{"compound": "monoclinic zirconia (ZrO₂)", "space_group": "No. 14", "system": "Nb at the Zr position", "method": "ML-r2SCAN meta-GGA", "remark": "further charges may be stable", "transition level above valence band (+1/0) [eV]": 3.68}
{"compound": "cubic ordered Mg₀.₇₅Zn₀.₂₅O", "space_group": "No. 215", "system": "Al at the Mg position", "method": "ML-r2SCAN with HSE06 band edges", "remark": "further charges may be stable", "transition level above valence band (+1/0) [eV]": 4.33}
{"compound": "tetragonal platinum(II) sulfide (PtS)", "space_group": "No. 84", "system": "Br at the S position", "method": "ML-HSE06 hybrid DFT", "remark": "further charges may be stable", "transition level above valence band (+1/0) [eV]": 1.22}
{"compound": "tetragonal ordered Mg₀.₅Cd₀.₅SnAs₂", "space_group": "No. 82", "system": "interstitial H", "method": "ML-HSE06 hybrid DFT", "remark": "further charges may be stable", "transition level above valence band (+1/0) [eV]": 0.82}
{"compound": "tetragonal AgCu₂PSe₄", "space_group": "No. 121", "system": "Zn at the Cu position", "method": "ML-r2SCAN with HSE06 band edges", "remark": "further charges may be stable", "transition level above valence band (+1/0) [eV]": 1.25}
{"compound": "trigonal barium zincate (BaZnO₂)", "space_group": "No. 152", "system": "La at the Ba position", "method": "ML-r2SCAN with HSE06 band edges", "remark": "further charges may be stable", "transition level above valence band (+1/0) [eV]": 3.90}
{"compound": "cubic gallium nitride (GaN)", "space_group": "No. 216", "system": "Si at the Ga position", "method": "ML-DD-RSH-CAM", "remark": "further charges may be stable", "transition level above valence band (+1/0) [eV]": 3.46}
{"compound": "rhombohedral barium germanate (BaGeO₃)", "space_group": "No. 166", "system": "K at the Ba position", "method": "ML-DD-RSH-CAM", "remark": "further charges may be stable", "transition level above valence band (+1/0) [eV]": 0.96}
{"compound": "cubic Ba₂LaTaO₆", "space_group": "No. 225", "system": "Cl at the O position", "method": "ML-HSE06 hybrid DFT", "remark": "further charges may be stable", "transition level above valence band (+1/0) [eV]": 4.81}
{"compound": "Na2AuSb", "space_group": "Cmcm", "system": "interstitial Na", "method": "ML-HSE06 hybrid DFT", "remark": "further charges may be stable", "transition level above valence band (+1/0) [eV]": 0.68}
{"compound": "tetragonal CdSnTe₂", "space_group": "No. 115", "system": "Cd self-interstitial", "method": "ML-HSE06 hybrid DFT", "remark": "further charges may be stable", "transition level above valence band (+1/0) [eV]": 0.71}
{"compound": "tetragonal bismuth vanadate (BiVO₄)", "space_group": "No. 88", "system": "interstitial H", "method": "ML-HSE06 hybrid DFT", "remark": "further charges may be stable", "transition level above valence band (+1/0) [eV]": 2.02}
{"compound": "CaTiSeO6", "space_group": "P-31c", "system": "interstitial H", "method": "ML-HSE06 hybrid DFT", "remark": "further charges may be stable", "transition level above valence band (+1/0) [eV]": 3.23}
{"compound": "tetragonal copper(I) sulfide (Cu₂S)", "space_group": "No. 96", "system": "Br at the S position", "method": "ML-r2SCAN with HSE06 band edges", "remark": "further charges may be stable", "transition level above valence band (+1/0) [eV]": 1.72}
{"compound": "tetragonal titanium dioxide (TiO₂)", "space_group": "No. 136", "system": "Co at the Ti position", "method": "ML-HSE06 hybrid DFT", "remark": "further charges may be stable", "transition level above valence band (+1/0) [eV]": 0.16}
{"compound": "tetragonal SrZnTe₂", "space_group": "No. 122", "system": "Zn antisite on the Te site", "method": "ML-HSE06 hybrid DFT", "remark": "further charges may be stable", "transition level above valence band (+1/0) [eV]": 1.07}
{"compound": "tetragonal cesium periodate (CsIO₄)", "space_group": "No. 88", "system": "O monovacancy", "method": "ML-DD-RSH-CAM", "remark": "further charges may be stable", "transition level above valence band (+1/0) [eV]": 2.96}
{"compound": "monoclinic CaSnS₂", "space_group": "No. 11", "system": "Sn self-interstitial", "method": "ML-HSE06 hybrid DFT", "remark": "further charges may be stable", "transition level above valence band (+1/0) [eV]": 0.69}
{"compound": "monoclinic ordered MgSiAs₁.₅P₀.₅", "space_group": "No. 5", "system": "vanadium at the Mg position", "method": "ML-r2SCAN with HSE06 band edges", "remark": "further charges may be stable", "transition level above valence band (+1/0) [eV]": 0.78}
{"compound": "trigonal Ca₂Bi₂Se₅", "space_group": "No. 164", "system": "Li at the Ca position", "method": "ML-HSE06 hybrid DFT", "remark": "further charges may be stable", "transition level above valence band (+1/0) [eV]": 0.01}
{"compound": "YIn3N4", "space_group": "Cmc21", "system": "interstitial N", "method": "ML-DD-RSH-CAM", "remark": "further charges may be stable", "transition level above valence band (+1/0) [eV]": 1.59}
{"compound": "tetragonal ZnGa₂GeAs₄", "space_group": "No. 121", "system": "Ga antisite on the Zn site", "method": "ML-r2SCAN with HSE06 band edges", "remark": "further charges may be stable", "transition level above valence band (+1/0) [eV]": 1.15}
{"compound": "tetragonal ZnHfN₂", "space_group": "No. 122", "system": "Hf antisite on the Zn site", "method": "ML-r2SCAN with HSE06 band edges", "remark": "further charges may be stable", "transition level above valence band (+1/0) [eV]": 3.18}
{"compound": "tetragonal ordered InAs₀.₅P₀.₅", "space_group": "No. 122", "system": "interstitial H", "method": "ML-HSE06 hybrid DFT", "remark": "further charges may be stable", "transition level above valence band (+1/0) [eV]": 0.93}
{"compound": "orthorhombic Ba₃Ti₂O₇", "space_group": "No. 42", "system": "F at the O position", "method": "ML-r2SCAN with HSE06 band edges", "remark": "further charges may be stable", "transition level above valence band (+1/0) [eV]": 3.60}
{"compound": "Sr2YGaS5", "space_group": "C2/m", "system": "Nb on Sr's site", "method": "ML-HSE06 hybrid DFT", "remark": "further charges may be stable", "transition level above valence band (+1/0) [eV]": 1.77}
{"compound": "rhombohedral AuOF", "space_group": "No. 148", "system": "S at the O position", "method": "ML-HSE06 hybrid DFT", "remark": "further charges may be stable", "transition level above valence band (+1/0) [eV]": 0.38}
{"compound": "SiC", "space_group": "P63mc", "system": "interstitial H", "method": "ML-HSE06 hybrid DFT", "remark": "further charges may be stable", "transition level above valence band (+1/0) [eV]": 2.06}
{"compound": "orthorhombic Ca₃Ti₂O₇", "space_group": "No. 36", "system": "Nb at the Ti position", "method": "ML-HSE06 hybrid DFT", "remark": "further charges may be stable", "transition level above valence band (+1/0) [eV]": 4.01}
{"compound": "trigonal BaMg₂As₂", "space_group": "No. 164", "system": "Mg self-interstitial", "method": "ML-r2SCAN+rVV10 with HSE06 band edges", "remark": "further charges may be stable", "transition level above valence band (+1/0) [eV]": 1.66}
{"compound": "tetragonal zinc germanium phosphide (ZnGeP₂)", "space_group": "No. 122", "system": "P antisite on the Zn site", "method": "ML-DD-RSH-CAM", "remark": "further charges may be stable", "transition level above valence band (+1/0) [eV]": 1.19}
{"compound": "monoclinic UH₆C₃N₂O₇", "space_group": "No. 12", "system": "Br at the O position", "method": "ML-r2SCAN with HSE06 band edges", "remark": "further charges may be stable", "transition level above valence band (+1/0) [eV]": 2.50}